Surrogate-model predictions

According to estimated r²SCAN, Co_i migration in 4H-SiC (space group #186) (q = -1) has a migration barrier of 1.94 eV.
At the ML-estimated HSE level, Na migration by the interstitial mechanism in ZrO2 (space group P21/c) (monoclinic, charge +1) shows a migration barrier of 2.29 eV.
At the ML-predicted r²SCAN level, diffusion of the O_Te-V_Te complex in zinc-blende ZnTe (space group #216) (q = +2) shows a migration barrier of 1.53 eV.
According to ML-r²SCAN, Cl_i migration in diamond-cubic Ge (space group #227) (q = -1) has a migration barrier of 1.14 eV.
At the estimated HSE level, Sb_i migration in α-quartz GeO2 (space group #152) (q = +5) shows a migration barrier of 1.65 eV.
According to ML-estimated HSE, interstitial vanadium diffusion in wurtzite BeO (space group #186) (q = +5) has a migration barrier of 2.52 eV.
According to ML-estimated r²SCAN, Si_i migration in bulk 2H-MoS2 (space group #194) (q = -2) has a migration barrier of 1.11 eV.
At the surrogate r²SCAN level, diffusion of the Cu_Al-V_Al complex in corundum Al2O3 (space group #167) (q = -4) shows a migration barrier of 2.28 eV.
At the ML-estimated r²SCAN level, Mn_i migration in wurtzite GaN (space group #186) (q = +1) shows a migration barrier of 1.13 eV.